Estimates for ideal, clean interfaces

surrogate r2SCAN+rVV10 run on Tl(0001) bonded to paratellurite-structured TeO2(101) (remark: this method failed a lab check: a work of adhesion's change between two substrates) finished: work of separation = 0.43 J/m²
surrogate r2SCAN+rVV10 run on film of YPd3(111) on ThSe(100) finished: work of separation = 2.07 J/m²
surrogate r2SCAN+rVV10 run on film of Co2B(101) on Fe3Si(100) finished: work of separation = 4.61 J/m²
surrogate r2SCAN+rVV10 run on film of Pt(111) on K2SiF6(111) (remark: this method failed a lab check: work of separation) finished: work of separation = 0.37 J/m²
surrogate r2SCAN+rVV10 run on film of ZrTe(11-20) on monoclinic BiVO4(11-1) (remark: this method failed a lab check: work of separation) finished: work of separation = 1.46 J/m²
surrogate r2SCAN+rVV10 run on P63/mmc Na3Sb(10-10) on P-3m1 HfS2(0001) finished: work of separation = 0.45 J/m²
surrogate r2SCAN+rVV10 run on Fd-3m LuRh2(110) on R-3c LaCuO3(10-14) finished: work of separation = 3.99 J/m²
surrogate r2SCAN+rVV10 run on Fd-3m ZrW2(110) on P-3m1 MgI2(0001) (remark: this method failed a lab check: work of separation) finished: work of separation = 0.63 J/m²
surrogate r2SCAN+rVV10 run on film of Cs(110) on MgRh2O4(110) (remark: this method failed a lab check: work of separation) finished: work of separation = 1.8 J/m²
surrogate r2SCAN+rVV10 run on Pm-3m TbZn(110) on P4mm BaTiO3(210) (remark: this method failed a lab check: work of separation) finished: work of separation = 2.16 J/m²
surrogate r2SCAN+rVV10 run on I4/mcm Cr5B3(112) on Pnnm Bi2O2S(110) (remark: this method failed a lab check: work of separation) finished: work of separation = 2.76 J/m²
surrogate r2SCAN+rVV10 run on film of Al4CO4(110) on MgF2(100) finished: work of separation = 0.99 J/m²
surrogate r2SCAN+rVV10 run on film of TbAs(100) on PdP2O6(010) (remark: this method failed a lab check: work of separation) finished: work of separation = 1.01 J/m²
surrogate r2SCAN+rVV10 run on film of CaTi2O4(021) on SiC(110) [F-43m] (remark: this method failed a lab check: work of separation) finished: work of separation = 3.4 J/m²
surrogate r2SCAN+rVV10 run on film of TbMg(111) on HgIn(01-12) finished: work of separation = 2.26 J/m²
surrogate r2SCAN+rVV10 run on film of Mg(10-10) on YH2(111) finished: work of separation = 1.22 J/m²
surrogate r2SCAN+rVV10 run on In(101) on Si-ended V3Si(111) (A15 structure) (remark: this method has passed no lab check, and failed one on pairs that react) finished: work of separation = 2.2 J/m²
surrogate r2SCAN+rVV10 run on film of Nb3Al2C(100) on Ni2Si(100) finished: work of separation = 4.74 J/m²
surrogate r2SCAN+rVV10 run on film of PtTe(0001) on Na(111) finished: work of separation = 0.94 J/m²
surrogate r2SCAN+rVV10 run on film of InP(110) on Cs2PtC2(10-10) finished: work of separation = 0.34 J/m²
surrogate r2SCAN+rVV10 run on I4/mmm MoSi2(110) on Pm-3m ZrRu(100) finished: work of separation = 4.64 J/m²
surrogate r2SCAN+rVV10 run on film of NiSb(10-11) on rhombohedral MoS2(0001) (remark: this method failed a lab check: work of separation) finished: work of separation = 1.01 J/m²
surrogate r2SCAN+rVV10 run on film of PdCoO2(0001) on NbTe2(20-1) finished: work of separation = 2.43 J/m²
surrogate r2SCAN+rVV10 run on film of CaAg(010) on Ir2Si(100) finished: work of separation = 2.89 J/m²